C40-type tantalum disilicide (0001)/chromium(110) interface
functional: ML-r²SCAN+rVV10
remark: this method failed a lab check
interface separation energy: 4.57 J/m^2

zabuyelite-type lithium carbonate (001)/rhodium(001) interface
functional: ML-r²SCAN+rVV10
remark: this method failed a lab check
interface separation energy: 0.54 J/m^2

Ru(0001) on PbWO4(001) (scheelite structure)
functional: ML-r²SCAN+rVV10
remark: this method failed a lab check
interface separation energy: 1.10 J/m^2

matlockite-type lanthanum oxychloride (001)/lithium(110) interface
functional: ML-r²SCAN+rVV10
remark: this method failed a lab check
interface separation energy: 0.38 J/m^2

Cu(001) on LiCl(001) (rock salt structure)
functional: ML-r²SCAN+rVV10
remark: this method failed a lab check
interface separation energy: 0.41 J/m^2

La(111) on VC(001) (rock salt structure)
functional: ML-r²SCAN+rVV10
remark: this method failed a lab check
interface separation energy: 2.59 J/m^2

scheelite-type calcium molybdate (001)/lead(111) interface
functional: ML-r²SCAN+rVV10
remark: this method failed a lab check
interface separation energy: 0.32 J/m^2

B-terminated aluminium diboride-type aluminum diboride (0001)/tungsten(110) interface
functional: ML-r²SCAN+rVV10
remark: this method failed a lab check
interface separation energy: 5.26 J/m^2